{"formula": "LuZr2N3", "sg": "Immm, #71", "case": "(130) surface", "xc": "ML-r2SCAN", "surface energy γ [J m-2]": 1.6}
{"formula": "Sc3Fe3BeGe2", "sg": "P-62m, #189", "case": "(20-21) surface", "xc": "ML-PBEsol", "surface energy γ [J m-2]": 1.9}
{"formula": "V3Tc", "sg": "Fm-3m", "case": "(110) surface", "xc": "ML-r2SCAN", "surface energy γ [J m-2]": 2.9}
{"formula": "Mo2SiO7", "sg": "P2_1/m, #11", "case": "(001) surface", "xc": "ML-r2SCAN", "surface energy γ [J m-2]": 0.6}
{"formula": "CdAl2O4 (cadmium aluminum oxide)", "sg": "Pbcn, #60", "case": "(102) surface", "xc": "ML-r2SCAN", "surface energy γ [J m-2]": 1.4}
{"formula": "V6WIr", "sg": "I4/mmm, #139", "case": "(101) surface", "xc": "ML-r2SCAN", "surface energy γ [J m-2]": 3.3}
{"formula": "Bi3SbSe6", "sg": "Cm", "case": "(100) surface", "xc": "ML-r2SCAN+D4", "surface energy γ [J m-2]": 0.2}
{"formula": "DyTiCu2As3", "sg": "R3m, #160", "case": "(0001) surface", "xc": "ML-r2SCAN", "surface energy γ [J m-2]": 0.6}
{"formula": "LiGaTiO4", "sg": "R3, #146", "case": "(10-10) surface", "xc": "ML-r2SCAN", "surface energy γ [J m-2]": 1.1}
{"formula": "Co2Fe4O9", "sg": "P-3c1, #165", "case": "(11-22) surface", "xc": "ML-r2SCAN", "surface energy γ [J m-2]": 1.5}
{"formula": "BaMgTi2Al2O9", "sg": "P-1, #2", "case": "(011) surface", "xc": "ML-r2SCAN", "surface energy γ [J m-2]": 1.0}
{"formula": "Th3B12N2", "sg": "I4/mmm, #139", "case": "(001) surface", "xc": "ML-r2SCAN", "surface energy γ [J m-2]": 1.4}
{"formula": "Al2CoFeO6", "sg": "P4mm, #99", "case": "(113) surface", "xc": "ML-r2SCAN", "surface energy γ [J m-2]": 1.7}
{"formula": "Zr2CoPt", "sg": "Pmc21", "case": "(102) surface", "xc": "ML-r2SCAN", "surface energy γ [J m-2]": 1.9}
{"formula": "SnVIn5", "sg": "P4/mmm, #123", "case": "(112) surface", "xc": "ML-r2SCAN", "surface energy γ [J m-2]": 0.5}
{"formula": "NdLi9Ga4", "sg": "I4/mcm, #140", "case": "(110) surface", "xc": "ML-r2SCAN", "surface energy γ [J m-2]": 0.8}